Estimates, from a fitted model

Columns: ML-estimated volume per atom [Å³]; ML-estimated heat of formation [eV/atom]; ML-estimated shear modulus [GPa]; ML-estimated thermal conductivity [W/(cm K)]; ML-estimated melting point [kelvin]
Rb<sub>3</sub>ErV<sub>2</sub>S<sub>8</sub> (space group P-3m1): 27.8 -1.4 11 0.0094 1184
DyTi5Ge7: 16.88 -0.67 80 0.111 1836
TiNaF<sub>5</sub>: 14.35 -3.4 19 0.0217 751
Tb<sub>2</sub>Ni<sub>6</sub>Ge<sub>4</sub>Pt (space group R-3m): 14.93 -0.65 54 0.102 1470
FeHg<sub>2</sub>SbCl<sub>4</sub> (space group Pbcn): 26.5 -0.79 10 0.0057 610
RbAuHC<sub>2</sub>F<sub>3</sub>: 16.24 -1.2 6.6 0.0099 523
VSCl<sub>3</sub>O<sub>2</sub>: 20.8 -1.3 9 0.0143 492
Ni<sub>0.3</sub>Cu<sub>0.7</sub>Ga<sub>2</sub>O<sub>4</sub>: 10.28 -1.9 69 0.0433 1682
KB<sub>0.95</sub>Ga<sub>0.05</sub>H<sub>8</sub>S<sub>6</sub>N<sub>4</sub> (space group Cmc2<sub>1</sub>): 14.70 -0.30 6.1 0.0111 428
ScMnAs<sub>5</sub>Cl<sub>3</sub>O<sub>5</sub>: 20.5 -1.5 16 0.0168 831
Zn<sub>4</sub>GaC<sub>4</sub>N<sub>6</sub>: 16.25 -0.03 16 0.0254 854
Ce6Mn22.95Fe0.05: 16.48 -0.15 42 0.0372 1350
Gd10S19 (space group P42/n): 21.0 -2.0 42 0.0192 1840
Rb5La19O31: 17.79 -3.4 41 0.0175 2194
Mn<sub>3</sub>Cu<sub>0.44</sub>Ag<sub>0.56</sub>N<sub>0.91</sub>: 12.64 -0.22 80 0.097 1362
SrFeAsCl: 22.1 -1.4 27 0.0229 1336